{"compound": "CuZn(110) on Zr-ended CaZrO3(010) (orthorhombic perovskite structure)", "method": "ML-r²SCAN+rVV10 with HSE06 band edges", "Schottky barrier to the conduction band [eV]": 2.27}
{"compound": "Sn", "space_group": "Fd-3m", "system": "isolated Li impurity", "method": "ML-r2SCAN", "enthalpy of solution from the pure element [eV]": 0.12}
{"compound": "Ba3O2(O2)", "space_group": "Pnnm", "method": "ML-r2SCAN", "me* [m_e]": 0.89}
{"compound": "a-Ge39Te29Se21As11", "method": "ML-r²SCAN+rVV10", "remark": "a learned potential made the glass", "modulus of elasticity in tension [GPa]": 26.0}
{"compound": "ordered Y2Sn0.5Ge0.5S", "space_group": "I-4m2", "method": "ML-r²SCAN+rVV10", "formation energy per atom [eV per atom]": -1.66}
{"compound": "C8H9NO9Zn", "space_group": "P-1", "method": "ML-r2SCAN", "remark": "without LO-TO splitting", "highest Γ-point phonon frequency [cm⁻¹]": 3613}
{"compound": "K6PrBiB4O12", "space_group": "P21/c", "method": "ML-r2SCAN", "hole mass [m_e]": 4.9}
{"compound": "InSe", "space_group": "C2/m", "system": "substitutional Zn on the Se site (Zn_Se)", "method": "ML-r²SCAN+rVV10 with HSE06 band edges", "remark": "further charges may be stable", "charge-state transition level (0/−) referenced to the VBM [eV]": 1.23}
{"compound": "a-Si0.51Ca0.2Mg0.18B0.11O1.08N0.32", "method": "ML-r²SCAN with HSE06's shift", "remark": "a learned potential made the glass; this method failed a lab check", "estimated Tauc band gap [eV]": 5.50}
{"compound": "Sr5CaIn2PdO10", "space_group": "C2/c", "method": "ML-HSE06", "estimated band gap [eV]": 3.24}
{"compound": "(010) Li6Ru2O7 surface", "space_group": "P-1", "method": "ML-r2SCAN", "workfunction [eV]": 3.26}
{"compound": "Ag2HgSnS2Se2", "space_group": "C2", "method": "ML-HSE06", "estimated band gap [eV]": 0.76}
{"compound": "Na2SnSb2", "space_group": "C2/c", "method": "ML-HSE06", "estimated band gap [eV]": 0.47}
{"compound": "RbGaSi3O8", "space_group": "P-1", "method": "ML-r2SCAN", "high-frequency dielectric constant": 2.39}
{"compound": "CoBiC", "space_group": "Pmn21", "method": "ML-r2SCAN", "estimated band gap [eV]": 0.00}
{"compound": "CdIn2GeAs4", "space_group": "I-42m", "system": "substitutional Li on the Cd site (Li_Cd)", "method": "ML-r²SCAN+rVV10 with HSE06 band edges", "remark": "further charges may be stable", "charge-state transition level (0/−) referenced to the VBM [eV]": 0.01}
{"compound": "(20-1) Sr2Rh2Ga surface", "space_group": "C2/c", "method": "ML-r²SCAN+rVV10", "workfunction [eV]": 2.88}
{"compound": "two-layer LiPtAs2S6", "method": "ML-r²SCAN+rVV10", "remark": "this method failed a lab check", "work of separation [J/m2]": 0.295}
{"compound": "NaV4FeCo4O16", "space_group": "C2/m", "method": "ML-HSE06", "high-frequency dielectric constant": 4.43}
{"compound": "amorphous Ge8As5Te87", "method": "ML-r²SCAN+rVV10", "remark": "a learned potential made the glass", "mass density ρm [g cm⁻³]": 5.59}
{"compound": "Os3Sr on amorphous HfO2 with 7 O/nm² between them", "method": "ML-r2SCAN", "remark": "a learned potential made the glass", "unrelaxed work of separation [J/m2]": 2.63}
{"compound": "a-Sn0.8Si0.2O2 on a 1L-MoSe2 substrate", "method": "ML-r²SCAN with hybrid band edges", "remark": "a learned potential made the glass; this method failed a lab check", "CBO (Sn0.8Si0.2O2 − MoSe2) [eV]": -1.39}
{"compound": "In3Ti2N5", "space_group": "P1", "method": "ML-r2SCAN", "compression modulus [GPa]": 142}
{"compound": "P4/mbm Hf3Ge2(100)/Pmc21 AlGaN2(100) [wurtzite (11-20)] interface, fit 3", "method": "ML-r²SCAN+rVV10 with HSE06 band edges", "remark": "this method failed a lab check", "Schottky barrier to the conduction band [eV]": 1.70}
{"compound": "a-NbS1.82N0.45 on a 4H-SiC substrate", "method": "ML-r²SCAN with hybrid band edges", "remark": "a learned potential made the glass; this method failed a lab check", "CBO (Nb1S1.82N0.45 − 4H-SiC) [eV]": 0.11}
{"compound": "BaMg2Ga2N4", "space_group": "Cm", "method": "ML-r2SCAN", "me* [m_e]": 0.277}
{"compound": "a-HfO2–Ga2O3–WO3 (59.4 mol% HfO2, 21.2 mol% Ga2O3, 19.4 mol% WO3)", "method": "ML-r2SCAN", "remark": "a learned potential made the glass", "static relative permittivity": 14.5}
{"compound": "(011) Lu3BO3N2 surface", "space_group": "Pnma", "method": "ML-r2SCAN", "surface energy γ [J/m2]": 1.17}
{"compound": "Ca4MgS5", "space_group": "I4/m", "method": "ML-r2SCAN", "hole mass [m_e]": 1.03}
{"compound": "Y3Be3Zn8Pt8", "space_group": "Immm", "method": "ML-r2SCAN", "formation energy per atom [eV per atom]": -0.77}
{"compound": "Sc6CuAu5", "space_group": "Cmmm", "method": "ML-r2SCAN", "estimated band gap [eV]": 0.00}
{"compound": "AgScS2", "space_group": "R3m", "method": "ML-r²SCANh", "high-frequency dielectric constant": 6.90}